Task: estimate the ML-HSE06 with spin–orbit coupling result for the junction between AlAs₁₋ₓSbₓ (x = 0.75) and In₀.₃₇₅Al₀.₆₂₅As₀.₅₆₂₅Sb₀.₄₃₇₅, pseudomorphic on GaSb(110) (remark: this method failed a lab check).
Answer: valence band offset (AlAs₀.₂₅Sb₀.₇₅ relative to In₀.₃₇₅Al₀.₆₂₅As₀.₅₆₂₅Sb₀.₄₃₇₅) 0.02 eV

Q: What does ML-HSE06 with spin–orbit coupling give for the junction between MgSe₁₋ₓTeₓ (x = 0.0625) and GaAs₁₋ₓSbₓ (x = 0.3125), pseudomorphic on GaAs(001) (remark: this method failed a lab check)?
A: The valence band offset (MgSe₀.₉₃₇₅Te₀.₀₆₂₅ relative to GaAs₀.₆₈₇₅Sb₀.₃₁₂₅) is -1.85 eV.

Q: What does ML-HSE06 with spin–orbit coupling give for GaAs0.375P0.625/In0.25Al0.75As0.1875P0.8125 on Al0.4375Ga0.5625P(001) (remark: this method failed a lab check)?
A: The valence band offset (GaAs₀.₃₇₅P₀.₆₂₅ relative to In₀.₂₅Al₀.₇₅As₀.₁₈₇₅P₀.₈₁₂₅) is 0.45 eV.

Task: estimate the ML-HSE06 with spin–orbit coupling result for the junction between AlAs₁₋ₓSbₓ (x = 0.875) and AlAs₁₋ₓSbₓ (x = 0.4375), pseudomorphic on In₀.₁₂₅Al₀.₈₇₅Sb(001) (remark: this method failed a lab check).
Answer: valence band offset (AlAs₀.₁₂₅Sb₀.₈₇₅ relative to AlAs₀.₅₆₂₅Sb₀.₄₃₇₅) 0.07 eV

Task: estimate the ML-HSE06 with spin–orbit coupling result for the junction between GaP and AlAs₀.₁₂₅P₀.₆₈₇₅Sb₀.₁₈₇₅, pseudomorphic on GaAs(001) (remark: this method failed a lab check).
Answer: valence band offset (GaP relative to AlAs₀.₁₂₅P₀.₆₈₇₅Sb₀.₁₈₇₅) 0.15 eV

Task: estimate the ML-HSE06 with spin–orbit coupling result for the junction between In₀.₀₆₂₅Al₀.₁₈₇₅Ga₀.₇₅Sb and AlAs₁₋ₓSbₓ (x = 0.9375), pseudomorphic on GaSb(001) (remark: this method failed a lab check).
Answer: valence band offset (In₀.₀₆₂₅Al₀.₁₈₇₅Ga₀.₇₅Sb relative to AlAs₀.₀₆₂₅Sb₀.₉₃₇₅) 0.43 eV

Q: What does ML-HSE06 with spin–orbit coupling give for the junction between ZnₓCd₁₋ₓS (x = 0.5625) and Al₀.₂₅Ga₀.₇₅As₀.₇₅Sb₀.₂₅, pseudomorphic on GaAs(001) (remark: this method failed a lab check)?
A: The valence band offset (Zn₀.₅₆₂₅Cd₀.₄₃₇₅S relative to Al₀.₂₅Ga₀.₇₅As₀.₇₅Sb₀.₂₅) is -1.77 eV.

Task: estimate the ML-HSE06 with spin–orbit coupling result for the junction between InAs₁₋ₓPₓ (x = 0.375) and ZnS₁₋ₓTeₓ (x = 0.625), pseudomorphic on InP(001) (remark: this method failed a lab check).
Answer: valence band offset (InAs₀.₆₂₅P₀.₃₇₅ relative to ZnS₀.₃₇₅Te₀.₆₂₅) 0.22 eV